Surrogate-model predictions

- cubic gallium(III) phosphide, Nb–F defect pair (Nb_{Ga}–F_{i}): ML-estimated HSE06 (remark: shallow levels aren't counted) trap level Et − Ev (+1/0) 0.93 eV
- quartz (silicon dioxide) (space group P3221), O–K defect pair (O_{Si}–K_{i}): estimated HSE06 (remark: shallow levels aren't counted) acceptor ionization energy (0/−1) 4.02 eV
- monoclinic hafnium dioxide (space group P21/c), B–H defect pair (B_{Hf}–H_{i}): surrogate HSE06 (remark: shallow levels aren't counted) trap level Et − Ev (+2/+1) 0.44 eV
- wurtzite gallium(III) nitride, W–Cu defect pair (W_{Ga}–Cu_{i}): surrogate HSE06 (remark: shallow levels aren't counted) trap level Et − Ev (+1/0) 2.71 eV
- wurtzite aluminium nitride (space group P63mc), Sn–Be defect pair (Sn_{Al}–Be_{i}): estimated HSE06 (remark: shallow levels aren't counted) trap level Et − Ev (+1/−1) 4.58 eV
- bixbyite indium sesquioxide, As–Mo defect pair (As_{In}–Mo_{In}): surrogate HSE06 (remark: shallow levels aren't counted) trap level Et − Ev (+4/+3) 1.41 eV
- baddeleyite (zirconium oxide), Ca–Be defect pair (Ca_{Zr}–Be_{i}): estimated HSE06 (remark: shallow levels aren't counted) trap level Et − Ev (0/−2) 4.75 eV
- cubic magnesia (space group Fm-3m), Zr–Cu defect pair (Zr_{Mg}–Cu_{i}): ML-HSE06 (remark: shallow levels aren't counted) trap level Et − Ev (+4/+3) 1.6 eV